Estimated by a model fitted to DFT

When a nearest-neighbor pair of Si substituting for Ti and Cl on the O site in rutile TiO2 is calculated with ML-estimated HSE06, the reaction energy gain for Cl_O(+3) + Si_Ti(0) → Cl_O–Si_Ti(+3) is 0.41 eV.

When As on the N sublattice directly beside the Nb-on-Ga substitution in wurtzite GaN (space group P63mc) is calculated with estimated HSE06 (remark: shallow levels aren't counted), the transition level for +1/0 relative to the VBM is 2.59 eV.

We ran estimated HSE06 on a complex of the Be-on-Al substitution and a single Fe atom replacing Al at nearest-neighbour separation in alpha-Al2O3 (remark: shallow levels aren't counted) and found that its -2/-3 charge-state transition energy above the VBM is 7.97 eV.

We ran ML-r2SCAN on the -1 state of H atom at an interstitial site in ZnTe (space group F-43m) (zinc-blende) and found that its long-range migration barrier is 0.85 eV.